Machine-learning estimates, not calculations

Within estimated r²SCAN, diffusion of interstitial Lu in gallium oxide (C2/m) (β-phase, +3 charge state) is found to have a migration barrier of 1.38 eV.

Diffusion of interstitial Cu in yttrium fluoride (Pnma) (orthorhombic, +1 charge state) was studied in ML-predicted r²SCAN, where its migration barrier equals 1.02 eV.

Within surrogate HSE, diffusion of interstitial F in titanium dioxide (P42/mnm) (rutile, -1 charge state) is found to have a migration barrier of 0.58 eV.

Within surrogate r²SCAN, diffusion of Co-site As via Co vacancies in cobalt (P63/mmc) (hcp) is found to have a migration barrier of 0.79 eV.

Within estimated r²SCAN, diffusion of interstitial Ga in YAG (Ia-3d) (garnet, +1 charge state) is found to have a migration barrier of 0.71 eV.

Diffusion of interstitial Si in strontium titanate (I4/mcm) (tetragonal, +2 charge state) was studied in surrogate r²SCAN, where its migration barrier equals 1.12 eV.

Diffusion of Ge-site Mn via Ge vacancies in germanium dioxide (P42/mnm) (rutile, -1 charge state) was studied in surrogate r²SCAN, where its migration barrier equals 3.02 eV.

Diffusion of interstitial vanadium in silicon (+1 charge state) was studied in surrogate r²SCAN, where its migration barrier equals 1.19 eV.

Within ML-estimated r²SCAN, diffusion of interstitial Zr in gallium phosphide (+2 charge state) is found to have a migration barrier of 1.71 eV.

Within ML-HSE, W migration by the interstitial mechanism in In2O3 (Ia-3) (bixbyite, charge +1) is found to have a migration barrier of 1.52 eV.

Within surrogate r²SCAN, diffusion of C-site H via C vacancies in carbon (Fd-3m) (diamond-cubic, -1 charge state) is found to have a migration barrier of 4.07 eV.

Diffusion of C-site O via C vacancies in silicon carbide (P63mc) (4H, -2 charge state) was studied in surrogate r²SCAN, where its migration barrier equals 3.73 eV.